Neural-network predictions for real and hypothetical materials (not first-principles results).

ML-r2SCAN with HSE06 band edges run on AlSb(001) covered by Mg2La (remark: this method failed a lab check) finished: Ec − EF at the interface = 0.58 eV
ML-r2SCAN with HSE06 band edges run on Pt2Ga3 on ZnS(110) (remark: this method failed a lab check) finished: Ec − EF at the interface = 1.58 eV